{"formula": "H2CaF4", "sg": "Imma", "case": "(101) surface", "xc": "ML-r²SCAN+rVV10", "ionization potential [eV]": 9.02}
{"formula": "YMgO(BO3)", "sg": "Pnma", "case": "(210) facet", "xc": "ML-DFT (r2SCAN)", "ionization potential [eV]": 6.10}